Predictions of a model fitted to DFT for materials that may not exist

compound  space group  functional  result
Br4 K2 Se2 U1  C2/m, No. 12  ML-r²SCAN+rVV10  magnetization 0.013 T
CoNiIn3  Imma  ML-r2SCAN meta-GGA  E_coh per atom 3.33 eV per atom